Surrogate-model predictions for real and hypothetical materials:

compound & space group & method & predicted energy band gap [eV] \\
\hline
PbMo$_2$O$_8$ & P2/c & an ML model of an optimally tuned hybrid with spin-orbit coupling & 3.28 \\
CsYSiO4 & P21/m & ML-DFT-HSE06 & 6.14 \\
Mg$_4$ThN$_4$ & P2/c & ML-PBE0 & 3.04 \\
Ba$_2$GaHfS$_5$ & Cmc2$_1$ & ML-DFT-HSE06 & 0.00 \\
Sb$_{11}$H$_{16}$Cl$_3$N$_3$OFe & P2$_1$ & ML-DFT-HSE06 & 1.31 \\
Cd(N2H5)2(SO4)2 & P-1 & ML-DFT-HSE06 & 6.33 \\
Ba$_3$Mg$_3$Fe$_2$S$_8$ & Amm2 & ML-DFT-HSE06 & 2.40 \\
K$_3$CuSn$_4$ & Pmmn & ML-DFT-HSE06 & 0.92 \\
K2NaAlH6 & Fm-3m & ML-DFT-HSE06 & 3.61 \\
C$_{22}$H$_{12}$F$_8$N$_6$NiO$_2$ & P-1 & ML-DFT-HSE06 & 3.40 \\
Na$_2$Se$_2$O$_7$ & C2/c & ML-GW (G0W0 from r2SCAN) & 7.09 \\
KBaSnTaO6 & F-43m & ML-DFT-HSE06 & 5.39 \\
Ag$_{15}$Cs(AsO$_4$)(SO$_4$)$_3$Te$_4$ & R3 & ML-G0W0 with spin-orbit coupling & 1.28 \\
MnO(SeO$_4$) & C2/c & ML-GW (G0W0 from r2SCAN) & 1.92 \\
RbH2Cl & Pmmn & ML-DFT-HSE06 & 6.72 \\
Rb2ZrCl4F2 & C2/m & ML-DFT-HSE06 & 5.15 \\